* bilayer La2I5: ML-r2SCAN+rVV10 (remark: this method failed a lab check) W_sep 0.222 J/m²
* rhombohedral BiSc(LaO3)2 (R-3): ML-DFT-HSE06 optical dielectric constant 4.82
* monoclinic As2SeS2 (010) (P2_1/c): ML-DFT-r2SCAN E_vac − E_VBM 5.68 eV
* Cu2CdGeTe3S (Cm), S vacancy, in the growth that favours it most: ML-r2SCAN+rVV10 with HSE06 band edges (remark: further charges may be stable) E_form (EF at midgap) 1.43 eV
* Sc4TiS8 (Pmmm): ML-DFT-HSE06 estimated bandgap energy 1.03 eV
* BaMnAsF (P4/nmm): ML-DFT-r2SCAN mh* 0.78 m0
* tetragonal Y2Ag2B2OP (P4mm): ML-DFT-r2SCAN estimated bandgap energy 0.00 eV
* Si3N4(0001) (β-silicon nitride structure)/Cu(111) interface: ML-r2SCAN+rVV10 (remark: this method failed a lab check) ideal work of separation 1.70 J/m²